Output of a DFT surrogate for materials that may not exist

ML-r²SCAN+rVV10 gives Ca3CdSi4P8 (P-1) (temperature: 300) a r2SCAN-BTE orientationally averaged lattice thermal conductivity at 300 K in the isotopically pure limit of 1.4 W/mK. ML-r2SCAN meta-GGA gives Mg3SeS2 (Imm2) a r2SCAN-BTE orientationally averaged lattice thermal conductivity at 300 K in the isotopically pure limit of 19 W/mK. ML-r²SCAN+U gives GaCrO3 (R32) (evaluated at temperature T = 300 K) an isotope-pure lattice thermal conductivity (LTC) of 18 W/mK. ML-r2SCAN meta-GGA gives Fr2RbLi3Se3 (P1) (evaluated at temperature T = 300 K) an isotope-pure lattice thermal conductivity (LTC) of 0.7 W/mK. ML-r2SCAN meta-GGA predicts that ScMoO4F (P-1) (evaluated at temperature T = 300 K) has an isotope-pure lattice thermal conductivity (LTC) of 2.9 W/mK. ML-r2SCAN meta-GGA gives Ta4Zn3GeWO16 (P-3m1) (evaluated at temperature T = 300 K) an isotope-pure lattice thermal conductivity (LTC) of 2.4 W/mK. ML-r2SCAN meta-GGA gives Na2NpPuN4 (P2/m) (evaluated at temperature T = 300 K) an isotope-pure lattice thermal conductivity (LTC) of 7 W/mK. ML-r²SCAN+rVV10 predicts that boron monosulfide (BS) (R-3m) (temperature: 300) has a r2SCAN-BTE orientationally averaged lattice thermal conductivity at 300 K in the isotopically pure limit of 189 W/mK.